Machine-learning estimates, not calculations

{"compound": "CdTe", "system": "P(i) in charge state +5, zinc-blende", "method": "ML-predicted HSE06", "hopping barrier for long-range diffusion [eV]": 1.78}
{"compound": "HfO2", "space_group": "Pca21", "system": "substitutional C on the Hf sublattice diffusing with a Hf vacancy [-4], polar orthorhombic", "method": "surrogate r2SCAN", "long-range migration barrier [eV]": 3.1}
{"compound": "Ge", "system": "Se_Ge + V_Ge complex with charge +2, diamond-cubic", "method": "surrogate r2SCAN", "migration barrier [eV]": 1.44}
{"compound": "Ru", "system": "Cl_Ru–V_Ru pair, hcp", "method": "ML-predicted r2SCAN", "migration energy [eV]": 1.77}